Surrogate-model predictions for possibly hypothetical materials (not simulated directly)

[ML-DFT (r2SCAN)] ZnLi2F4 [Imma, no. 74]: zero-point energy (ZPE) = 55.6 meV per atom
[ML-DFT (r2SCAN)] neodymium dihydroxychloride [P21/m, no. 11]: zero-point energy (ZPE) = 135 meV per atom
[ML-DFT (r2SCAN)] Al8Co7Cu8NiO48 [R3m]: zero-point energy (ZPE) = 80 meV per atom
[ML-DFT (r2SCAN)] In2RuLa [Cmcm, no. 63]: zero-point energy (ZPE) = 20.5 meV per atom
[ML-r2SCAN+rVV10] AgLaSb2 [P4/nmm, no. 129]: zero-point energy (ZPE) = 19.0 meV per atom
[ML-r2SCAN+U] HfNi2O4 [Fd-3m, no. 227]: zero-point energy (ZPE) = 63.2 meV per atom
[ML-DFT (r2SCAN)] C17H16O5 [P-1, no. 2]: zero-point energy (ZPE) = 209 meV per atom
[ML-DFT (r2SCAN)] Zr4Ca6Ba4P6O33 [Imm2, no. 44]: zero-point energy (ZPE) = 77 meV per atom
[ML-DFT (r2SCAN)] AlLiSi [F-43m, no. 216]: zero-point energy (ZPE) = 54.9 meV per atom
[ML-DFT (r2SCAN)] Gd2Te4O11 [C2/c, no. 15]: zero-point energy (ZPE) = 60.1 meV per atom
[ML-DFT (r2SCAN)] BaCdS2O8 [C2/m, no. 12]: zero-point energy (ZPE) = 86 meV per atom
[ML-DFT (r2SCAN)] RbTlAs4P2O16 [R3]: zero-point energy (ZPE) = 84 meV per atom